Estimates, from a fitted model

For each compound: ML-estimated longitudinal velocity [mm/μs]; ML-estimated bulk modulus [GPa]; ML-estimated enthalpy of formation ΔH_f [eV per atom]; ML-estimated modulus of elasticity [GPa]
LuAgSeO | 3.78 86 -2.05 100
Tb₀.₁₂Sc₂.₈₈RuC₄ | 7.9 182 -0.62 280
Na₀.₉₁Ca₀.₁₅Al₁.₀₉Si₂.₈₅O₈ | 6.9 70 -3.18 100
Cu₀.₅₁Rb₀.₄₉InTe₂ | 2.69 22.2 -0.56 31
TiFeAl | 6.9 135 -0.40 200